| Compound | Functional | Remark | Valence offset (film less substrate) [eV] |
|---|---|---|---|
| gadolinium aluminate (100) [Pnma]/dicesium trisulfide (010) [Cmc21] heterojunction, lattice match 2 | ML-r2SCAN+rVV10 with HSE06 band edges | 4f levels left out | -2.3 |
| Fm-3m SrO(100) on Pnma LaRhO3(001) | ML-r2SCAN+rVV10 with HSE06 band edges | - | -0.8 |
| magnesium iodide (0001) [P-3m1]/K2HgO2(001) [I4/mmm] heterojunction | ML-r2SCAN+rVV10 with HSE06 band edges | - | -2.7 |
| PZT 50/50 (110) [I4mm] [perovskite (100)]/gallium oxide (100) [C2/m] heterojunction | ML-r2SCAN+rVV10 with HSE06 band edges | - | 1.3 |
| potassium cuprate(III) (110) [Cmcm]/hafnium diselenide (0001) [P-3m1] heterojunction | ML-r2SCAN+rVV10 with HSE06 band edges | - | -0.4 |
| neodymium niobate (010) [C2/c]/AlInN2(110) [Pmc21] [wurtzite (10-10)] heterojunction | ML-r2SCAN+rVV10 with HSE06 band edges | 4f levels left out | -1.9 |
| I41/amd HfSiO4(101) on Fm-3m K2SnCl6(110) | ML-r2SCAN+rVV10 with HSE06 band edges | - | 1.1 |
| magnesium scandium sulfide (100) [Fd-3m]/potassium iodide (110) [Fm-3m] heterojunction | ML-r2SCAN+rVV10 with HSE06 band edges | - | -0.2 |
| potassium magnesium fluoride (100) [Pm-3m]/Ba2ZrO4(001) [I4/mmm] heterojunction, lattice match 2 | ML-r2SCAN+rVV10 with HSE06 band edges | - | -3.6 |
| Pn-3m Cu2O(110) on I-42m Cu2ZnSiTe4(001) | ML-r2SCAN+rVV10 with HSE06 band edges | - | -0.2 |
| zinc oxide (10-10) [P63mc]/barium oxide (100) [Fm-3m] heterojunction | ML-r2SCAN+rVV10 with HSE06 band edges | - | -0.5 |
| Pnnm PtO2(010) on P21/m HfS3(001) | ML-r2SCAN+rVV10 with HSE06 band edges | - | -0.6 |